A fitted model's guesses for known or invented materials (not first-principles results)

1. BaB₂H₈ (space group Pbcn), (010)-oriented surface, from the bulk band edges: ML-r2SCAN electron affinity 1.6 eV
2. Nb₃Al₅O₁₂ (space group Cmcm): ML-r2SCAN+rVV10 Debye temperature 748 K
3. YErAg2B2SeO10 (space group P21/c): ML-r2SCAN mean longitudinal polar phonon 52 meV
4. CaSnAs₂O₈ (space group Pc): ML-r2SCAN predicted least direct gap 3.1 eV